Surrogate-model predictions

CuCl(110) (F-43m) covered by Si2N2O(110) (Cmc21) | ML-predicted r²SCAN+rVV10 | W_sep 0.84 J/m2
SrAgP(10-10) (P63/mmc) covered by RuAl(110) (Pm-3m) | ML-predicted r²SCAN+rVV10 (remark: this method failed a lab check: work of separation) | W_sep 1.68 J/m2
HfRu(111) (Pm-3m) covered by MnPt(001) (P4/mmm) | ML-predicted r²SCAN+rVV10 | W_sep 4.2 J/m2
Cmcm CaTi2O4(001) on P-1 Mg2V2O7(001) | ML-predicted r²SCAN+rVV10 (remark: this method failed a lab check: work of separation) | W_sep 2 J/m2
Ti2Se(110) (Pnnm) covered by Mo3Ga(111) (Pm-3n) | ML-predicted r²SCAN+rVV10 | W_sep 4.15 J/m2
BeTe(110) (F-43m) covered by TaSe3(10-2) (P21/m) | ML-predicted r²SCAN+rVV10 (remark: this method failed a lab check: work of separation) | W_sep 0.18 J/m2
Sr2ZnN2(001) (I4/mmm) covered by CoGa3(100) (P42/mnm) | ML-predicted r²SCAN+rVV10 (remark: this method failed a lab check: work of separation) | W_sep 1.31 J/m2
ZrTe(10-10) (P-6m2) covered by HfN(100) (Fm-3m) | ML-predicted r²SCAN+rVV10 | W_sep 1.19 J/m2
ZrO2(110) (Fm-3m) covered by MgWO4(110) (P2/c) | ML-predicted r²SCAN+rVV10 | W_sep 2.54 J/m2
Co2MnSn(100) (Fm-3m) covered by TaB(010) (Cmcm) | ML-predicted r²SCAN+rVV10 | W_sep 5.32 J/m2
TaB2(10-11) (P6/mmm) covered by LaMg(100) (Pm-3m) | ML-predicted r²SCAN+rVV10 | W_sep 2.53 J/m2
AlGaAs2(112) (P-4m2) [zincblende (110)] covered by Mo(110) (Im-3m) | ML-predicted r²SCAN+rVV10 (remark: this method failed a lab check: work of separation) | W_sep 2.71 J/m2
I41md NbP(101) on P63/mmc Zr3Al3C5(0001) | ML-predicted r²SCAN+rVV10 | W_sep 2.7 J/m2
TaSb2(10-1) (C2/m) covered by W5Si3(110) (I4/mcm) | ML-predicted r²SCAN+rVV10 | W_sep 2.05 J/m2
MnF2(100) (P42/mnm) covered by ScPt(110) (Pm-3m) | ML-predicted r²SCAN+rVV10 (remark: this method failed a lab check: work of separation) | W_sep 1.92 J/m2
LiPb(01-12) (R-3m) covered by HfB12(111) (Fm-3m) | ML-predicted r²SCAN+rVV10 | W_sep 1.8 J/m2